{"formula": "ZnGa2SiSb4", "sg": "I-42m", "case": "(102) surface", "xc": "ML-RPBE", "DFT-RPBE CO adsorption energy [eV]": -0.4}